Estimated by a model fitted to DFT

Pm-3m TbHg(100) on P-31c Ti6O(0001)
functional: ML-r2SCAN+rVV10
work of separation (WoS): 3.2 J/m²

cubic PrMg(110)/tetragonal Zr2Si(001) stack
functional: ML-r2SCAN+rVV10
work of separation (WoS): 2.6 J/m²

hexagonal NiSb(10-11)/trigonal CaMg2As2(0001) stack
functional: ML-r2SCAN+rVV10
remark: this method failed a lab check: work of separation
work of separation (WoS): 1.5 J/m²

hexagonal Dy(0001)/hexagonal Hf5Si3(10-11) stack
functional: ML-r2SCAN+rVV10
work of separation (WoS): 2.8 J/m²

hexagonal PtSn(10-10)/tetragonal CuGaSe2(101) stack
functional: ML-r2SCAN+rVV10
remark: this method failed a lab check: work of separation
work of separation (WoS): 0.9 J/m²

cubic ThP(100)/cubic Ir(110) stack
functional: ML-r2SCAN+rVV10
work of separation (WoS): 3.8 J/m²

cubic HfB12(111)/hexagonal ThIr5(0001) stack
functional: ML-r2SCAN+rVV10
work of separation (WoS): 6.4 J/m²

Pm-3m HoRh(110) on Fm-3m CdO(100)
functional: ML-r2SCAN+rVV10
remark: this method failed a lab check: work of separation
work of separation (WoS): 2.3 J/m²